Formula	Symmetry	Theory	Modulus of elasticity [GPa]
InGe	Fm-3m, no. 225	ML-r2SCAN	49
Pd13Mn8O30	P-1	ML-r2SCAN+U	167